Surrogate-model predictions

ML-predicted HSE06 run on α-Al2O3, Ga-on-Al substitution paired with the Na-on-Al substitution at nearest-neighbour distance (remark: shallow levels aren't counted) finished: -1/-2 thermodynamic level (from VBM) = 1.56 eV
ML-predicted r2SCAN run on HfO2, S_i^0, polar orthorhombic finished: diffusion barrier = 0.93 eV
surrogate HSE06 run on 3C-SiC (F-43m), P_Si-Co_i complex (remark: shallow levels aren't counted) finished: transition level below conduction band (+3/+2) = 2.14 eV
ML-predicted HSE06 run on baddeleyite (ZrO2), interstitial lithium beside a titanium atom occupying a zirconium site finished: binding energy of the +1 complex = 0.35 eV
ML-estimated HSE06 run on molybdenite (MoS2) (P63/mmc), one Li atom in place of a host Mo atom and Ta on the Mo sublattice side by side finished: binding energy (attraction positive) for Li_Mo(0) + Ta_Mo(-1) + h⁺ → Li_Mo–Ta_Mo(0) = 0.47 eV
surrogate HSE06 run on 2H-WSe2 (P63/mmc), extra, interstitial H atom beside a Mg_W substitution (remark: shallow levels aren't counted) finished: E(0/-1) − E_VBM = 0.24 eV
ML-estimated HSE06 run on Ga2O3, Cr interstitial [+4], β-phase finished: migration energy = 1.19 eV
surrogate HSE06 run on zinc-blende GaAs, In_Ga substitution next to interstitial arsenic finished: binding energy when E_F lies at the valence band's top = 0.05 eV
ML-estimated HSE06 run on alpha-GaN, Y substituting for Ga next to Zn substituting for Ga finished: association energy for Y_Ga(0) + Zn_Ga(0) → Y_Ga–Zn_Ga(0) = 0.12 eV
ML-estimated HSE06 run on 2H-AlN, empty Al lattice site directly beside one Na atom in place of a host Al atom (remark: shallow levels aren't counted) finished: energy of the -1/-2 transition below the conduction band bottom = 3.14 eV
ML-HSE06 run on zinc-blende InP (F-43m), O on P's site next to a vacancy of In (remark: shallow levels aren't counted) finished: 0/-1 level relative to the VBM = 0.43 eV
estimated HSE06 run on low quartz (SiO2), Zn-on-Si substitution as a nearest neighbour of a vacancy on the Si sublattice finished: energy lowering upon pairing, Zn_Si(-2) + v_Si(0) → Zn_Si–v_Si(-2) = 1.55 eV
ML-estimated r2SCAN run on rutile SnO2, I substituting O and migrating via a O vacancy in the +1 charge state finished: kinetic barrier to long-range diffusion = 3.21 eV
ML-predicted HSE06 run on HfZrO4 (Pc), first-neighbour pair formed by a single Hf vacancy and substitutional W on the Hf site, an ordered alloy finished: binding energy (positive if they attract) (between neutral defects) = 4.08 eV
ML-estimated HSE06 run on hexagonal La2O3, Sb on La's site next to Zr on La's site (remark: shallow levels aren't counted) finished: +1/-1 level, VBM-referenced = 4.06 eV
ML-estimated HSE06 run on silicon, 1NN complex of interstitial Cl with one Li atom in an interstitial position finished: binding energy (positive if they attract) (between neutral defects) = 0.68 eV
ML-estimated r2SCAN run on LiTaO3, Ge_int^+4, rhombohedral finished: kinetic barrier to long-range diffusion = 2.67 eV
surrogate HSE06 run on C (Fd-3m), O on C's site next to interstitial C finished: pair binding energy (O_C(-1) + C_i(0) → O_C–C_i(-1)) = 5.74 eV
ML-HSE06 run on anatase TiO2, Cu_Ti-Mn_Ti pair finished: E_B (neutral) = 0.71 eV
estimated HSE06 run on bixbyite In2O3 (Ia-3), complex of a vacancy on the In sublattice and the Ca_In substitutional defect at nearest-neighbour separation finished: binding energy evaluated at mid-gap = 0.73 eV
estimated HSE06 run on 2H-WS2, Si at a W site paired with an extra, interstitial Na atom finished: binding energy (positive if they attract) (between neutral defects) = 1.82 eV
estimated HSE06 run on MgO (Fm-3m), Fe_Mg-H_i pair (remark: shallow levels aren't counted) finished: transition level above valence band (+1/-1) = 4.73 eV
surrogate HSE06 run on zinc-blende AlAs, extra, interstitial Cl atom beside N replacing an As atom finished: binding energy at E_F = mid-gap = 0.81 eV
estimated HSE06 run on quartz-type GeO2, nearest-neighbour pair of Ga substituting for Ge and Li on the Ge sublattice finished: neutral-state association energy = 1.94 eV
ML-estimated HSE06 run on β-Si3N4 (P63/m), nearest-neighbor pair of P substituting for Si and Ca replacing a Si atom (remark: shallow levels aren't counted) finished: energy of the 0/-1 transition below the conduction band bottom = 4.44 eV
surrogate HSE06 run on bixbyite Sc2O3, Re in interstitial configuration [+3] finished: migration enthalpy = 2.47 eV
ML-predicted HSE06 run on wurtzite BeO (P63mc), C_O-W_Be complex (remark: shallow levels aren't counted) finished: charge transition level (+2/+1) below the conduction band minimum = 6.73 eV
ML-HSE06 run on ZrSiO4 (I41/amd), complex of Zn substituting for Zr and the Te-on-O substitution at nearest-neighbour separation (remark: shallow levels aren't counted) finished: +2/0 level relative to the VBM = 1.54 eV
ML-predicted HSE06 run on wurtzite ZnO, complex of a F_O substitution and an extra, interstitial N atom finished: binding energy (positive if they attract) (F_O(+1) + N_i(0) → F_O–N_i(+1)) = 0.23 eV
ML-HSE06 run on zinc-blende BAs, single Ta atom replacing B in the first coordination shell of a single Zn atom replacing B (remark: shallow levels aren't counted) finished: +1/0 charge-state transition energy above the VBM = 1.06 eV
ML-estimated HSE06 run on GaP, Br_int^+3, zinc-blende finished: long-range migration barrier = 1.77 eV